These calculated values have been blurred a little, so none is exact.

Result for the $\mathrm{O_{i}}$–$\mathrm{W_{In}}$ complex in ZnGaInO$_4$ (P2/m, atomically ordered alloy), approximate HSE06 level, transition level below conduction band (+3/+1): about 1.9 eV.
Modelling cobalt-vacancy-assisted migration of cobalt-site manganese in Co (P6$_3$/mmc, hcp) with approximate r2SCAN, one finds that the migration barrier (in all three dimensions) is about 0.66 eV.
With approximate HSE06 + spin-orbit coupling, the hole barrier from the first layer into the second for the junction between AlGaAs (56.25% Al) and Ge, coherently strained to (110)-oriented Ge is about -1.00 eV.
Based on approximate r2SCAN, the segregation energy (from the interior of Si) for the bromine interstitial defect at the interface formed by Si$_{0.75}$Ge$_{0.25}$ on the (110) face of silicon (1.19 × 10¹⁴ atoms per square centimeter) (remark: another sort of site lies lower; the alloy is an ordered stand-in) is estimated at about -0.07 eV.
For SnS on GaTe, we find the approximate r²SCAN+rVV10 with HSE06 band edges electron barrier from the lower sheet into the upper to be 0.30 eV.
Approximate HSE06 + spin-orbit coupling puts the hole barrier from the first layer into the second for the junction between InAlAs (12.5% In) and AlP, coherently strained to (001)-oriented GaAs at about 0.6 eV.
The short answer is that the approximate r²SCAN with hybrid band edges electron barrier for the a-TaYO$_4$/SiGe$_3$ insulator-semiconductor interface (remark: a learned potential made the glass; this method failed its lab check) is 1.78 eV.
Question: For Ti on Ga's site next to interstitial O in beta-Ga2O3 (C2/m), what is the metastable transition level below conduction band (0/-1) in approximate HSE06? Answer: about 2.23 eV.
Question: For the $\mathrm{V_{S}}$–$\mathrm{V_{S}}$ complex in zincblende ZnS, what is the binding energy (positive if they attract) (between neutral defects) in approximate HSE06? Answer: about 0.24 eV.
As for BiOCl/Mg(OH)$_2$ bilayer (remark: unreliable, as it has next to no gap; this method failed a lab check: barrier for holes), the hole barrier from the lower sheet into the upper with approximate r²SCAN+rVV10 with HSE06 band edges comes out at about 2.5 eV.
Entry for Pd migration by the interstitial mechanism in Si2N2O (Cmc21, orthorhombic, charge 0): approximate HSE06 migration barrier (along [0 0 1]) = about 0.1 eV.
Based on approximate r²SCAN+rVV10 with HSE06 band edges, the electron barrier from the lower sheet into the upper for MoSSe/WTe$_2$ bilayer is estimated at about -0.45 eV.
Method: approximate HSE06; property: transition level above valence band (+4/+1); structure: the $\mathrm{V_{In}}$–$\mathrm{S_{P}}$ complex in zincblende InP (remark: S_P–v_In(+4) can rearrange into a lower defect; the host may rearrange around S_P–v_In(+4); S_P–v_In(+1) can rearrange into a lower defect; S_P–v_In can rearrange into a lower defect; at or just beyond a band edge in HSE06); value: about 0.0 eV.
For reference, the approximate HSE06 transition level above valence band (+2/0) for S on O's site next to interstitial O in monoclinic HfO2 (P21/c) (remark: S_O–O_i(+2) has rearranged away from the named sites; S_O–O_i(0) has rearranged away from the named sites) is 2.8 eV.
Approximate HSE06 puts the metastable transition level above valence band (+1/0) for $\mathrm{N_{O}}$ in bixbyite Sc$_2$O$_3$ at 1.6 eV.
Question: For the $\mathrm{Mg_{Si}}$–$\mathrm{Mg_{Si}}$ complex in quartz (SiO$_2$) (P3$_2$21) (remark: Mg_Si–Mg_Si can rearrange into a lower defect), what is the transition level above valence band (-1/-2) in approximate PBE0? Answer: about 4.56 eV.
Property: metastable transition level below conduction band (0/-1); system: $\mathrm{V_{Y}}$ in cubic Y$_2$O$_3$; approximate HSE06 value: about 3.35 eV.
We report the approximate r2SCAN migration barrier (along [0 0 1]) for carbon diffusing interstitially in GeO$_2$ (P4$_2$/mnm, rutile, q = +4) as 1.8 eV.
